Estimates, from a fitted model

The ML-estimated CTE shown by SrVBiO5 (strontium vanadium bismuth oxide) is 11.7 ppm/°C.

The standard ML-estimated coefficient of linear thermal expansion of Zn0.84Co0.16O (zinc cobalt oxide) is -1.7 ×10⁻⁶ K⁻¹.

Correction: the ML-estimated linear thermal expansion coefficient of ErFeGe3SeS7 is 4.5 10⁻⁶/K.